Machine-learning estimates, not calculations

Crystal; Method; Remark; Work of separation [J/m²]
P63/mmc Ti3Al(0001) on I4/mmm Rb2HgO2(001); surrogate r2SCAN+rVV10; this method failed a lab check: work of separation; 0.44
wolframite InNbO4 (010)/rhombohedral RbTmO2 (10-14) interface; surrogate r2SCAN+rVV10; -; 1
γ′-Cu3Al (001)/TaN (10-10) (P-62m) interface; surrogate r2SCAN+rVV10; -; 3.36
tetragonal CuAl2 (211)/rhombohedral KYS2 (10-14) interface; surrogate r2SCAN+rVV10; this method failed a lab check: work of separation; 0.87
rhombohedral Al2O3 (01-12)/trigonal SrMg2N2 (10-11) interface; surrogate r2SCAN+rVV10; -; 1.56
cubic TiNiSn (110)/cubic La2O3 (110) interface; surrogate r2SCAN+rVV10; -; 1.88
bcc Na (110)/antiperovskite Ti3InN (111) interface; surrogate r2SCAN+rVV10; -; 1.24
cubic Nb3Sn (110)/tetragonal Zr5Te4 (100) interface; surrogate r2SCAN+rVV10; -; 1.95
monoclinic Pt6Si5 (001)/fluorite-type PrH2 (111) interface; surrogate r2SCAN+rVV10; -; 2.61
Ir (001) on Ta-terminated tungsten carbide-type TaN (10−12); surrogate r2SCAN+rVV10; this method has passed no lab check, and failed one on pairs that react; 6.01
α-V3S (110)/tetragonal Nb4N5 (001) interface; surrogate r2SCAN+rVV10; -; 2.44
Os (0001) on PtSi (111); surrogate r2SCAN+rVV10; this method has passed no lab check, and failed one on pairs that react; 3.75